Surrogate-model predictions

formula  theory  remark  work of separation [J/m²]
FeNi₃(100) grown on cubic ZnS(100)  surrogate r²SCAN+rVV10  this method failed a lab check: work of separation  2.54
IrGe₄(101̄1) grown on NbRu(101)  surrogate r²SCAN+rVV10  -  3.37
Y₃Ge₅(010) grown on ZnAs₂(100)  surrogate r²SCAN+rVV10  this method failed a lab check: work of separation  1.1
RuO₂(100) grown on Cr₃C(010)  surrogate r²SCAN+rVV10  -  5.99
TbHg(111) grown on BiTi₈O₇(010)  surrogate r²SCAN+rVV10  -  2.05
Y₂O₃(110) (bixbyite type) covered by Zn(0001)  surrogate r²SCAN+rVV10  this method failed a lab check: a work of adhesion's change between two substrates  1.12
Ga₂AsP(112) [zincblende (110)] grown on YScO₃(001)  surrogate r²SCAN+rVV10  -  1.57
Mo₂N(100) grown on HoTl(110)  surrogate r²SCAN+rVV10  -  2.66
V₂C(010) grown on Na₂S(110)  surrogate r²SCAN+rVV10  this method failed a lab check: work of separation  1.44
P63/mmc PtSn(10-10) on Pm-3m ScRh3(100)  surrogate r²SCAN+rVV10  -  3.02
ZrRh₃(100) grown on bcc W(100)  surrogate r²SCAN+rVV10  -  5.98
Ni₃S₂(101̄1) grown on CsGeI₃(112̄0)  surrogate r²SCAN+rVV10  this method failed a lab check: work of separation  0.41
Pm-3m Cu3Au(110) on Pm-3n Nb3Sn(110)  surrogate r²SCAN+rVV10  -  4
Nb₂AlC(0001) grown on SrCN₂(112̄0)  surrogate r²SCAN+rVV10  this method failed a lab check: work of separation  1.31
Pm-3m LaMg(110) on P-3m1 Cs2PtC2(10-10)  surrogate r²SCAN+rVV10  this method failed a lab check: work of separation  0.27
VB(001) grown on TaNi₃(010)  surrogate r²SCAN+rVV10  -  5.78
Pt-terminated PtCoO₂(0001) (delafossite type) covered by Mo(110)  surrogate r²SCAN+rVV10  this method has passed no lab check, and failed one on pairs that react  6.61
Ir(110) grown on SnSe(100) (Pnma)  surrogate r²SCAN+rVV10  this method failed a lab check: work of separation  2.35
Fddd Ag2SeO4(001) on P63/mmc ScAl3C3(0001)  surrogate r²SCAN+rVV10  -  2.52
LaPb₃(111) grown on VH₂(111)  surrogate r²SCAN+rVV10  -  1.29
Ti₅Al₂C₃(0001) grown on Ta(111)  surrogate r²SCAN+rVV10  -  3.92
Cmcm TiSi2(021) on Pm-3m PdCu3(100)  surrogate r²SCAN+rVV10  -  3.42
NbN(110) (rock salt type) covered by Pt₃Sn(111)  surrogate r²SCAN+rVV10  this method has passed no lab check, and failed one on pairs that react  3.27
Cd(101̄0) grown on CuSbS₂(001)  surrogate r²SCAN+rVV10  this method failed a lab check: work of separation  0.6
Au(111) on MgF2(110) (rutile structure)  surrogate r²SCAN+rVV10  this method failed a lab check: a work of adhesion's change between two substrates  0.45
InAs(110) grown on BaMg₂Bi₂(0001)  surrogate r²SCAN+rVV10  -  0.71
TiO₂(110) (brookite structure) covered by Pb(001)  surrogate r²SCAN+rVV10  this method failed a lab check: a work of adhesion's change between two substrates  0.45
Rh(100) grown on CaAg(001)  surrogate r²SCAN+rVV10  -  3.29
Pm-3m ScAl3(111) on Pm-3m CoAl(110)  surrogate r²SCAN+rVV10  -  3.28
ZrC(100) grown on CaZnF₄(001)  surrogate r²SCAN+rVV10  this method failed a lab check: work of separation  1.3
Pt(100) grown on BaZnOS(010)  surrogate r²SCAN+rVV10  this method failed a lab check: work of separation  1.78
Mg₃P₂(110) grown on BaBiO₃(010)  surrogate r²SCAN+rVV10  -  1.9